At the ML-r2SCAN meta-GGA level, largely disordered AlCu on amorphous ZrO2 with 2 O/nm² between them (remark: a learned potential made the glass; this method failed a lab check) shows an effective work function (EWF) of 3.7 eV.